Estimates from a network trained on simulations for materials that may not exist.

ML-r2SCAN with HSE06 band edges run on Zn7MgS8 [F-43m, #216], Zn-on-S antisite defect (Zn_S), in the growth that favours it most (remark: further charges may be stable) finished: formation energy for EF in the middle of the band gap = 2.64 eV
an ML model of the study of a defect (r2SCAN, against HSE06's band edges, with one trapped carrier's self-interaction removed) run on YF3 [Pnma, #62], Ca-for-Y substitution (Ca_Y) (remark: further charges may be stable) finished: E_form (mid-gap Fermi level, growth conditions favoring the defect) = -1.93 eV
ML-r2SCAN with HSE06 band edges run on Sr2TiO3F2 [P4/nmm], Nb on Ti's site, in the growth that favours it most (remark: further charges may be stable) finished: formation energy for EF in the middle of the band gap = -0.21 eV
ML-r2SCAN+rVV10 with HSE06 band edges run on Cu2CoSiS4 [I-42m], Cr on Cu's site, in the growth that favours it most (remark: further charges may be stable) finished: formation energy for EF in the middle of the band gap = 1.68 eV
ML-r2SCAN with HSE06 band edges run on InSi2P [Pmn2_1, #31], Bi-for-Si substitution (Bi_Si), in the growth that favours it most (remark: further charges may be stable) finished: formation energy for EF in the middle of the band gap = 1.47 eV
ML-r2SCAN with HSE06 band edges run on Bi2Ti4O11 [P2_1/c, #14], vacancy on the Bi sublattice (V_Bi), in the growth that favours it most (remark: further charges may be stable) finished: formation energy for EF in the middle of the band gap = 1.95 eV
ML-r2SCAN with HSE06 band edges run on AgLa5Te8 [I-4, #82], Sr-for-Ag substitution (Sr_Ag), in the growth that favours it most (remark: further charges may be stable) finished: formation energy for EF in the middle of the band gap = 1.16 eV
ML-r2SCAN with HSE06 band edges run on TaScO4 [Pnc2, #30], Mg-for-Sc substitution (Mg_Sc), in the growth that favours it most (remark: further charges may be stable) finished: formation energy for EF in the middle of the band gap = 0.08 eV
an ML model of the study of a defect (r2SCAN, against HSE06's band edges) run on ZnC2O4 [P21/c], F on O's site (remark: further charges may be stable) finished: E_form (mid-gap Fermi level, growth conditions favoring the defect) = 1.71 eV
ML-r2SCAN+rVV10 with HSE06 band edges run on As2S3 [P-1], Si on As's site, in the growth that favours it most (remark: further charges may be stable) finished: formation energy for EF in the middle of the band gap = 1.70 eV
ML-r2SCAN+rVV10 with HSE06 band edges run on ZrO2 [Cm, #8], vacancy on the O sublattice (V_O), in the growth that favours it most (remark: further charges may be stable) finished: formation energy for EF in the middle of the band gap = -1.19 eV
ML-r2SCAN with HSE06 band edges run on Ba3CaLa7InO16 [P1], In on La's site, in the growth that favours it most (remark: further charges may be stable) finished: formation energy for EF in the middle of the band gap = 0.64 eV